# Output of a DFT surrogate for possibly hypothetical materials (not calculations)

Task: estimate the ML-r²SCAN result for AcBaSnH [P3m1].
Answer: hole mass 0.51 m_e

Q: What does ML-r²SCAN give for tetragonal MnFe3Si8 [P4/mmm, No. 123]?
A: The plasma frequency is 2.10 eV.

Task: estimate the ML-r2SCAN with HSE06 band edges result for antisite Sn on the As sublattice (Sn_{As}) in tetragonal BeSnAs2 [I-42d, No. 122] (at the chemical potential limit most favorable to the defect) (remark: further charges may be stable).
Answer: formation energy with Fermi level in mid gap 1.21 eV

Q: What does ML-r2SCAN+rVV10 on a learned potential's paths give for interstitial Nb diffusion in tetragonal Nb5In2Te2 [I4/mmm, No. 139] (path: the easiest)?
A: The migration barrier is 0.71 eV.

Q: What does ML-HSE06 on a learned potential's paths give for Ge migration by the vacancy mechanism in GeAs2Bi4 [R-3m] (charge: 2, path: the easiest)?
A: The migration barrier is 1.66 eV.

Q: What does an ML model of the study of adsorption in HSE06 (starting from r2SCAN's structures) give for the cubic NiTa (110) surface [Pm-3m, No. 221]?
A: The adsorption energy of H by HSE06 is -0.96 eV.

Q: What does ML-r2SCAN+U give for monoclinic K2VBr6 [C2/m, No. 12]?
A: The estimated band gap is 0.58 eV.

Q: What does ML-r2SCAN+rVV10 with HSE06 band edges give for F-43m ZnTe(111)A on P-3m1 La2O3(0001), fit 2?
A: The valence offset (film less substrate) is 2.34 eV.